Values estimated by a neural network for real and hypothetical materials (not calculations)

HfTaCuAl3 (space group No. 160)
functional: ML-DFT-r2SCAN
elastic modulus c33: 305 GPa

PdTaMg (space group No. 63)
functional: ML-DFT-r2SCAN
elastic modulus c33: 196 GPa

Sc2TaRh9 (space group No. 123)
functional: ML-DFT-r2SCAN
elastic modulus c33: 323 GPa

CaFeGeSi (space group No. 11)
functional: ML-DFT-r2SCAN
elastic modulus c33: 132 GPa

PdZn11In (space group No. 12)
functional: ML-DFT-r2SCAN
elastic modulus c33: 125 GPa

Cs2BaSiO4 (space group No. 64)
functional: ML-DFT-r2SCAN
elastic modulus c33: 74 GPa

BaPd2O3 (space group No. 65)
functional: ML-DFT-r2SCAN
elastic modulus c33: 199 GPa

LaCu2Si (space group No. 194)
functional: ML-DFT-r2SCAN
elastic modulus c33: 133 GPa

CsHoTe2 (space group No. 194)
functional: ML-r2SCAN+rVV10
elastic modulus c33: 60 GPa

BaSiGePd2 (space group No. 160)
functional: ML-DFT-r2SCAN
elastic modulus c33: 84 GPa

Ti5Ir6Sb (space group No. 71)
functional: ML-DFT-r2SCAN
elastic modulus c33: 367 GPa

Hf5AuBi2 (space group No. 63)
functional: ML-r2SCAN+rVV10
elastic modulus c33: 168 GPa

Mg8TaCrAg4Sn2 (space group No. 10)
functional: ML-r2SCAN+rVV10
elastic modulus c33: 109 GPa

ErHfSbO6 (space group P-1)
functional: ML-DFT-r2SCAN
elastic modulus c33: 257 GPa

Zr2Pt2GaBi (space group I-42d)
functional: ML-DFT-r2SCAN
elastic modulus c33: 204 GPa

Ca4RhAg (space group No. 15)
functional: ML-DFT-r2SCAN
elastic modulus c33: 52 GPa

Ca8ZnAu2 (space group No. 12)
functional: ML-DFT-r2SCAN
elastic modulus c33: 39 GPa

TlSmS2 (space group R-3m)
functional: ML-r2SCAN+rVV10
elastic modulus c33: 81 GPa

IrPdPt6 (space group No. 123)
functional: ML-DFT-r2SCAN
elastic modulus c33: 349 GPa

Te3S (space group I4/mmm)
functional: ML-DFT-r2SCAN
elastic modulus c33: 120 GPa

ScAlTiO5 (space group No. 58)
functional: ML-DFT-r2SCAN
elastic modulus c33: 298 GPa

Nb2RhSi2 (space group No. 12)
functional: ML-DFT-r2SCAN
elastic modulus c33: 358 GPa

SbMoF6 (space group No. 148)
functional: ML-r2SCAN+U
elastic modulus c33: 43 GPa

Ni2PdSe2 (space group I4/mmm)
functional: ML-DFT-r2SCAN
elastic modulus c33: 185 GPa

Ti14Nb9GaGeBi3 (space group No. 129)
functional: ML-DFT-r2SCAN
elastic modulus c33: 156 GPa

C2F8Br3MnCo (space group No. 156)
functional: ML-r2SCAN+rVV10
elastic modulus c33: 25 GPa

BaCu9Ge4 (space group I4/mcm)
functional: ML-DFT-r2SCAN
elastic modulus c33: 209 GPa

Cr4GeBi7 (space group No. 2)
functional: ML-DFT-r2SCAN
elastic modulus c33: 69 GPa

La2Ge3Si (space group No. 69)
functional: ML-DFT-r2SCAN
elastic modulus c33: 115 GPa

C7H7NO3S (space group P-1)
functional: ML-r2SCAN+rVV10
elastic modulus c33: 28 GPa

Zn8Zr2In (space group C2/m)
functional: ML-DFT-r2SCAN
elastic modulus c33: 155 GPa

Y6MgIn5 (space group No. 65)
functional: ML-DFT-r2SCAN
elastic modulus c33: 76 GPa